# ML estimates

Within ML-r²SCAN, PrNi5 (P6/mmm) is found to have an elastic constant C13 of 100 GPa.